Task: estimate the ML-RPBE result for the (0 0 1) facet of monoclinic LiSr14Ni4TcO20 (#11).
Answer: E_ad of H using RPBE -0.4 eV

Task: estimate the ML-RPBE result for the (10-14) facet of rhombohedral TiTaC2 (#166).
Answer: E_ad of N using RPBE 0.5 eV

Q: What does ML-HSE06+SOC give for In0.25Ga0.75As0.75Sb0.25/In0.25Al0.25Ga0.5As0.25Sb0.75 on AlSb(001) (remark: this method failed a lab check)?
A: The valence band offset E_v(In0.25Ga0.75As0.75Sb0.25) − E_v(In0.25Al0.25Ga0.5As0.25Sb0.75) is 0.0 eV.

Q: What does ML-HSE06 give for the (0 1 0) facet of orthorhombic Ni2HfO4 (#74) (from the bulk band edges)?
A: The E_vac − E_VBM is 6.3 eV.

Q: What does ML-DD-RSH-CAM give for a vacant Ag site in tetragonal AgInSnTe4 (#82) (remark: further charges may be stable)?
A: The (-1/0) thermodynamic transition level above the valence band edge is 0.0 eV.

Q: What does ML-r2SCAN+rVV10 give for cubic NaBr(100)/monoclinic AlGa3N4(010) [wurtzite (11-20)] (remark: this method failed a lab check)?
A: The work of separation W_sep is 0.7 J/m^2.

Q: What does ML-r2SCAN give for Ca and Rb on each other's sites in orthorhombic rubidium calcium hydride (RbCaH3) (#62) (charge: 0)?
A: The site-exchange energy for two neighboring atoms is 1.2 eV.

Q: What does ML-r2SCAN+rVV10 give for a-ZrTaHfOx (Zr:Ta:Hf = 84:9:7) (remark: a learned potential made the glass)?
A: The Young's modulus is 137 GPa.

Task: estimate the ML-r2SCAN with HSE06 band edges result for H in an interstitial position in tetragonal AgCd2AlS4 (#121) (in the growth limit that most favours this defect) (remark: further charges may be stable).
Answer: midgap formation energy 1.3 eV

Q: What does ML-r2SCAN give for AlMo2 (Fd-3m)?
A: The ρ(300 K) is 21 μΩ cm.

Task: estimate the ML-HSE06 on a learned potential's paths result for Be diffusion via vacancies in orthorhombic BeGeN2 (#33) (ion charge: 2, path: the easiest).
Answer: diffusion barrier 2.2 eV

Task: estimate the ML-HSE06+SOC result for the junction between In0.4375Al0.3125Ga0.25P and In0.25Al0.75As0.4375Sb0.5625 on InP(001) (remark: this method failed a lab check).
Answer: valence band offset E_v(In0.4375Al0.3125Ga0.25P) − E_v(In0.25Al0.75As0.4375Sb0.5625) -0.7 eV

Q: What does ML-r2SCAN+rVV10 give for monolayer GaS on Hf(10-10)?
A: The unrelaxed separation energy per unit area is 6.1 J/m^2.

Q: What does ML-r2SCAN with hybrid band edges give for the amorphous Ti0.8Zr0.2O2/AlGaAs2 interface (remark: a learned potential made the glass; this method failed a lab check)?
A: The conduction band offset E_c(Ti0.8Zr0.2O2) − E_c(AlGaAs2) is 0.0 eV.

Q: What does ML-r2SCAN give for cubic Y12Cu6Ag (#204)?
A: The incompressibility is 55 GPa.

Q: What does ML-r2SCAN+rVV10 give for the single-layer GaS/Td-WTe2 interface?
A: The unrelaxed separation energy per unit area is 0.2 J/m^2.

Q: What does ML-HSE06 give for orthorhombic In7SnV7O28(CO4) (#42)?
A: The estimated E_g is 3.9 eV.

Task: estimate the ML-r2SCAN with HSE06's shift result for a-WBOx (W:B = 86:14) (remark: a learned potential made the glass; this method failed a lab check).
Answer: estimated E_g (Tauc) 4.0 eV

Task: estimate the ML-r2SCAN with HSE06 band edges result for B replacing Si in rhombohedral barium silicofluoride (BaSiF6) (#166) (remark: further charges may be stable).
Answer: (-1/0) thermodynamic transition level above the valence band edge 2.7 eV

Task: estimate the ML-r2SCAN result for Ca4Al3Sn (P21/c).
Answer: incompressibility 38 GPa

Q: What does ML-r2SCAN+rVV10 give for orthorhombic Zn3O2Se (#26)?
A: The ΔH_f is -1.3 eV atom⁻¹.

Task: estimate the ML-r2SCAN+rVV10 with HSE06 band edges result for the orthorhombic PdSi(111)/hexagonal AlN(10-10) interface (remark: this method failed a lab check).
Answer: Φ_Bn 2.8 eV

Task: estimate the ML-r2SCAN with HSE06 band edges result for Ti replacing Ba in orthorhombic BaSrSF2 (#38) (remark: further charges may be stable).
Answer: (0/+1) thermodynamic transition level above the valence band edge 2.6 eV

Q: What does ML-r2SCAN+U and PBEsol+U give for rhombohedral RbNi2AlO6 (#148)?
A: The ε_inf is 5.9.

Task: estimate the ML-HSE06 result for monoclinic Cs2Y6N2Te7 (#12).
Answer: ε_inf 6.2

Q: What does ML-r2SCAN give for Mg15Pd4Sn (Pmn21)?
A: The shear modulus μ is 24 GPa.

Q: What does ML-r2SCAN give for the Os/α-Ga2O3(0001) interface?
A: The γ_int is 3.2 J/m^2.

Task: estimate the ML model of the study of a defect (r2SCAN, against HSE06's band edges) result for H in an interstitial position in cubic Sm3Al5O12 (#230) (remark: further charges may be stable).
Answer: energy of formation of the defect with the Fermi energy at the gap centre, in the growth limit that favours it 1.1 eV

Q: What does ML-r2SCAN+rVV10 with HSE06 band edges give for the interface between Al(111) and ZrO2(110) (polar orthorhombic hafnia type)?
A: The Φ_Bn is 1.3 eV.

Task: estimate the ML-r2SCAN result for monoclinic La2Hf3Mg9Zr3N16 (#10).
Answer: hole eff. mass 0.9 m_0

Task: estimate the ML-RPBE result for the (2 1 1) facet of cubic CeCu4Zn (#216).
Answer: E_ad of C using RPBE 2.4 eV

Task: estimate the ML-r2SCAN with hybrid band edges result for the amorphous B0.6Y0.4O1.5/GaN interface (remark: a learned potential made the glass; this method failed a lab check).
Answer: conduction band offset E_c(B0.6Y0.4O1.5) − E_c(GaN) 3.0 eV